Machine-learning estimates, not calculations

{"formula": "CuZn(110)–Mg-terminated MgB2(0001) (aluminium diboride type) interface", "xc": "surrogate r2SCAN+rVV10", "remark": "this method has passed no lab check, and failed one on pairs that react", "W_sep [J/m2]": 2.43}
{"formula": "cubic CdTe(100)/orthorhombic BaTiO3(100)", "xc": "surrogate r2SCAN+rVV10", "W_sep [J/m2]": 0.59}
{"formula": "Ag(001)–Si3N4(0001) (β-silicon nitride structure) interface", "xc": "surrogate r2SCAN+rVV10", "remark": "this method failed its lab check", "W_sep [J/m2]": 1.08}
{"formula": "Pmmn Cu3Sn(021) on Im-3m Fe(100)", "xc": "surrogate r2SCAN+rVV10", "W_sep [J/m2]": 3.04}